Surrogate-model predictions

Q: What does ML-predicted HSE06 give for Cu on Hf's site next to interstitial Fe in monoclinic HfO2?
A: The reaction energy gain for Cu_Hf(-2) + Fe_i(+1) → Cu_Hf–Fe_i(-1) is 2.17 eV.